Estimates, from a fitted model

For each compound: ML-estimated bulk modulus [GPa]; ML-estimated shear modulus G [GPa]; ML-estimated coefficient of linear thermal expansion [ppm/K]; ML-estimated formation enthalpy [eV per atom]; ML-estimated volume per atom [Å³]
Sm2W3O12 is 72 34.3 7.7 -2.75 14.50
DyRu4P12 is 180 102 7.4 -0.67 15.13
Ce3Pt6Si6Tm is 142 54 11.4 -1.13 18.11
Zn2Si is 77 51 13.6 -0.06 17.36
O4ScTa is 195 87 4.8 -3.52 11.54
NbB0.241C0.723 is 281 196 7.4 -0.75 11.28
Cs8Se3 is 9.2 4.31 45.5 -1.09 52.0
PdCs2O2 is 49.6 20.2 21.2 -1.20 21.7
Ba4Sr2SiO8 is 81 38.4 13.9 -3.12 17.92
NiCu2Ca2S2O2 is 77 40.2 15.5 -1.61 14.40
IrIn2S5 is 70 32.2 10.9 -0.63 20.3
KCF4 (Pnma) is 14.8 7.1 35.8 -2.40 14.54
Cr2NC is 289 173 9.4 -0.39 8.53
CdS0.1O0.9 is 129 39.2 12.0 -1.31 14.33
TaVSb is 131 59 9.8 -0.23 17.98
LaRe2 is 160 39.7 6.6 -0.03 20.0
CuTiO3 is 90 51 7.8 -2.30 10.98
Rb2BaP2O7 is 39.5 19.3 24.0 -2.83 16.77
MgGeSe3 is 38.3 19.3 11.6 -0.80 24.5
Bi3ISe is 34.2 14.0 18.3 -0.23 33.6
As6O is 30.1 19.2 15.0 -0.23 22.6
YN2 is 160 84 10.1 -1.10 12.13
Ge0.3652Sn0.4648V0.155S2 is 21.5 13.5 11.4 -0.50 24.8
Ta5Ge3 is 209 102 8.5 -0.40 16.50